Compound	Space group	System	Functional	Remark	Result
C14H16BrNO4	P21	-	ML-r2SCAN+rVV10	-	E_form -0.2 eV atom⁻¹
amorphous silicon-boron-carbon-nitrogen (55 at.% Si, 24 at.% B, 15 at.% C and 6 at.% N, density 2.080 g/cm³)	-	-	ML-r2SCAN+rVV10	a learned potential made the glass	per-atom formation energy 0.3 eV atom⁻¹
rhombohedral Ca-Y-Pt compound Ca2YPt2(4-3-11) surface	R-3	-	ML-r²SCAN	-	electron work function 3.0 eV
Mn9Sn2PbO21	P21/m	(011) surface	ML-r²SCAN	-	E_surf 0.9 J/m2
Si(110) with a Ni overlayer, with Pt segregation	-	-	ML-r²SCAN	-	areal energy density of the interface -1.5 J/m2
CdZnSe2	Pmn21	Li on Zn's site	ML-HSE	further charges may be stable	charge-state transition level (−/0) referenced to the VBM 0.0 eV
a-In–Al–S (25 at.% In, 22 at.% Al and 53 at.% S)	-	-	ML-r2SCAN+rVV10	a learned potential made the glass	per-atom formation energy -1.0 eV atom⁻¹
body-centered cubic Al	-	dilute Rh solute	ML-r²SCAN	-	enthalpy of solution from the pure element -2.3 eV